Learned estimates of DFT results for real and hypothetical materials.

NiP on top of Si(100), with Ti segregation by ML-r2SCAN with HSE06 band edges (remark: this method failed a lab check) => ΦBn 0.4 eV
orthorhombic Ag2O3 in No. 43, interstitial copper by ML-r2SCAN with HSE06 band edges (remark: further charges may be stable) => charge-state transition level (+/0) referenced to the VBM 1.7 eV
Ni on top of AlGaAs2(110) by ML-r²SCAN => specific interface energy γi 0.8 J m⁻²
rhombohedral Hf2Sc2Ga5Fe2 in No. 160 by ML-r²SCAN => enthalpy of formation -0.4 eV per atom